Estimates, from a fitted model

Columns: ML-estimated work function [eV]; ML-estimated Debye θ [K]; ML-estimated highest zone-centre phonon frequency [cm⁻¹]; ML-estimated bulk modulus K [GPa]; ML-estimated total thermal conductivity [W/(m K)]
La0.23Ba0.77B6 = 2.79, 760, 1100, 150, 20.5
LaPt6 = 4.60, 270, 220, 192, 23.3
ZrS1.66Se0.34 = 5.29, 260, 330, 38.4, 5.6
cubic K24Si136 (#227) = 3.84, 490, 500, 83, 15.1
cubic K2SeI6 (#225) = 5.17, 110, 190, 14.4, 0.501
trigonal ZrS0.25Se1.75 (#164) = 5.31, 230, 300, 37.1, 4.10
Mn(BiS2)2 = 4.72, 190, 300, 36.6, 1.03
CsAs2Ru2 = 1.89, 220, 320, 45.2, 8.0
ScInTe3 = 4.94, 170, 230, 26.8, 1.07
cubic LaSi6 (#221) = 4.15, 440, 450, 88, 17.0
EuCo10P6 = 4.28, 440, 450, 174, 3.23
ZnCoSe2 = 4.95, 240, 260, 56, 4.98
Sr0.23La0.77GaO3 = 4.47, 460, 730, 157, 2.25
tetragonal Ti0.75Sn0.25O2 (#141) = 5.58, 620, 800, 194, 6.5
La0.5Ca0.5B6 = 2.79, 900, 1100, 175, 40.2
HoAs2Br2 = 4.40, 180, 260, 27.1, 1.38
RbBi0.27Te2Sb0.73 = 4.26, 150, 160, 24.3, 0.470
AgMg2AlTe4 = 5.01, 190, 320, 41.9, 1.22
Sb2SiTe4 = 4.98, 180, 240, 32.8, 0.74
GeO = 5.52, 380, 570, 39.6, 6.4
VSbS4 = 5.04, 240, 440, 30.6, 1.53
La0.9Pr0.1 = 3.16, 140, 130, 27.7, 8.8
S10Al7 = 5.49, 520, 470, 101, 4.10
TiC0.85N0.15 = 4.10, 920, 680, 245, 38.4